Estimates for ideal, clean interfaces

P4/mcc TaTe4 (100) on Pm-3m ScPt (110) / ML-predicted r²SCAN+rVV10 / interface separation energy 1.22 J/m^2